Estimates for ideal, clean interfaces

surrogate r2SCAN+rVV10 run on tetragonal FePt(001)/cubic ThN(111) junction finished: interface separation energy = 4.4 J m⁻²
surrogate r2SCAN+rVV10 run on orthorhombic Ta5B6(111)/hexagonal NbSe2(0001) junction finished: interface separation energy = 1.7 J m⁻²
surrogate r2SCAN+rVV10 run on pyrite-type PdAs2(100)/rhombohedral LaCuO3(01-12) junction finished: interface separation energy = 2.2 J m⁻²
surrogate r2SCAN+rVV10 run on hexagonal PtSb(10-10)/TiO2(100) (P4_2/mnm) junction (remark: this method failed a lab check: work of separation) finished: interface separation energy = 0.3 J m⁻²
surrogate r2SCAN+rVV10 run on Ibam Ti6Ge5(010) on Fm-3m CaF2(110) (remark: this method failed a lab check: work of separation) finished: interface separation energy = 1.2 J m⁻²
surrogate r2SCAN+rVV10 run on hexagonal NbSe2(0001)/orthorhombic Nb3B4(001) junction finished: interface separation energy = 2.6 J m⁻²
surrogate r2SCAN+rVV10 run on tetragonal MnIr(110)/orthorhombic SrGd2O4(001) junction (remark: this method failed a lab check: work of separation) finished: interface separation energy = 1.6 J m⁻²
surrogate r2SCAN+rVV10 run on Im-3m Na(110) on Pnma Sb2Se3(100) (remark: this method failed a lab check: work of separation) finished: interface separation energy = 0.9 J m⁻²
surrogate r2SCAN+rVV10 run on δ-Ni2Si(101)/cubic VN(100) junction finished: interface separation energy = 2.1 J m⁻²
surrogate r2SCAN+rVV10 run on tetragonal HfSiS(001)/NaCl-type ThGe(100) junction finished: interface separation energy = 0.7 J m⁻²
surrogate r2SCAN+rVV10 run on tetragonal TaP(001)/cubic GeTe(100) junction (remark: this method failed a lab check: work of separation) finished: interface separation energy = 3.3 J m⁻²
surrogate r2SCAN+rVV10 run on cubic YSb(100)/cubic InP(110) junction (remark: this method failed a lab check: work of separation) finished: interface separation energy = 0.6 J m⁻²
surrogate r2SCAN+rVV10 run on P4132 Mo3Al2C(110) on I-42d CuInS2(110) (remark: this method failed a lab check: work of separation) finished: interface separation energy = 2.1 J m⁻²
surrogate r2SCAN+rVV10 run on orthorhombic CrB(021)/fcc Cu(100) junction finished: interface separation energy = 4.1 J m⁻²
surrogate r2SCAN+rVV10 run on hexagonal Be(0001)/orthorhombic ZrPtGe(001) junction finished: interface separation energy = 3.3 J m⁻²
surrogate r2SCAN+rVV10 run on fcc Pd(111)/bcc Na(100) junction finished: interface separation energy = 1.9 J m⁻²